| crystal | symmetry | functional | result |
|---|---|---|---|
| ordered RuI2.5Br0.5 | Amm2, No. 38 | ML-r²SCAN+rVV10 | plasma energy 0.27 eV |
| Y2Ni4Te3Sb | P-4m2, No. 115 | ML-r2SCAN meta-GGA | plasma energy 3.18 eV |
| Mg4PdAg | P4/mmm, No. 123 | ML-r2SCAN meta-GGA | plasma energy 6.91 eV |
| Li4LaP2 | R-3m | ML-r2SCAN meta-GGA | plasma energy 2.95 eV |
| Pd8MgGa2 | Immm | ML-r2SCAN meta-GGA | plasma energy 4.51 eV |
| La6Co2Ge | C2/m, No. 12 | ML-r2SCAN meta-GGA | plasma energy 2.40 eV |
| Ta4AlMoW2 | P4/mmm, No. 123 | ML-r2SCAN meta-GGA | plasma energy 4.21 eV |
| TaGa7Fe16Mo8 | P4/nmm | ML-r2SCAN meta-GGA | plasma energy 2.21 eV |
| Pd5SnSi | P4/mmm | ML-r2SCAN meta-GGA | plasma energy 3.71 eV |
| Ti11Fe25Ge12 | C2/m, No. 12 | ML-r²SCAN, from the Fermi surface | average plasma frequency ωp 1.19 eV |
| Cr2Si | P-3m1, No. 164 | ML-r2SCAN meta-GGA | plasma energy 2.99 eV |
| Pa2OsSn | P4/mmm, No. 123 | ML-r2SCAN meta-GGA | plasma energy 3.76 eV |
| Er2Mo2Si2Th | C2/m, No. 12 | ML-r2SCAN meta-GGA | ħω_p (r²SCAN) 2.30 eV |
| Nd2Cu5NiSn2 | Pm | ML-r2SCAN meta-GGA | plasma energy 3.07 eV |
| Ca2Au3As | Fmmm, No. 69 | ML-r2SCAN meta-GGA | plasma energy 3.61 eV |
| PrNiCuAl | R3m, No. 160 | ML-r2SCAN meta-GGA | plasma energy 4.77 eV |